Estimated by a model fitted to DFT

Calculations on the 1NN complex of an extra K atom between lattice sites with Na at an interstitial site in monoclinic HfO2 with ML-estimated HSE06 (remark: shallow levels aren't counted) yield a ε(+2/0) above the valence band maximum of 5.16 eV.